- As1 Be2 P1 Sr1 in I4mm, #107, P_Be center, in the growth that favours it most: ML-r²SCAN with HSE06 band edges (remark: further charges may be stable) defect formation energy E^f for a mid-gap Fermi level 2.2 eV
- Hg1 In1 S1 Sb1 in R3m, #160, Hᵢ center: an ML model of the study of a defect (r²SCAN+rVV10, against HSE06's band edges) (remark: further charges may be stable) formation energy of the defect with the Fermi level at mid-gap, under growth conditions that favour it 1.1 eV
- CaGaO(BO3) in Ccc2, Y on Ga's site, in the growth that favours it most: ML-r²SCAN with HSE06 band edges (remark: further charges may be stable) defect formation energy E^f for a mid-gap Fermi level 1.4 eV
- As4 Be1 Sn2 Zn1 in I4̄, #82, Hᵢ center, in the growth that favours it most: ML-r²SCAN with HSE06 band edges (remark: further charges may be stable) defect formation energy E^f for a mid-gap Fermi level 1.8 eV
- As1 Ga1 in F4̄3m, #216, Se_As center, in the growth that favours it most: ML-r²SCAN with HSE06 band edges (remark: further charges may be stable) defect formation energy E^f for a mid-gap Fermi level 0.4 eV
- Cl2 Mo5 O14 in P2₁, #4, Zr_Mo center, in the growth that favours it most: ML-r²SCAN with HSE06 band edges (remark: further charges may be stable) defect formation energy E^f for a mid-gap Fermi level 3.3 eV
- K1 Se4 Tm1 Zr1 in P1̄, #2, Hᵢ center, in the growth that favours it most: ML-r²SCAN with HSE06 band edges (remark: further charges may be stable) defect formation energy E^f for a mid-gap Fermi level 1.3 eV
- Re1 Se16 W7 in P6̄m2, #187, W_Re center, in the growth that favours it most: ML-r²SCAN+rVV10 with HSE06 band edges (remark: further charges may be stable) defect formation energy E^f for a mid-gap Fermi level 0.0 eV